Estimated by a model fitted to DFT

formula  theory  work of separation W_sep [J/m2]
MgMoN2(10-10) on top of rhombohedral GeTe(11-20)  ML-predicted r2SCAN+rVV10  1.3